Ag2BeTiS4 in I-42m, antisite Be on the Ag sublattice by ML-r²SCAN with HSE06 band edges (remark: further charges may be stable) → transition level above valence band (+1/0) 1.59 eV
amorphous Mn–Mo–B (68 at.% Mn, 16 at.% Mo and 16 at.% B) by ML-r2SCAN (remark: a learned potential made the glass) → density 6.91 g/cm³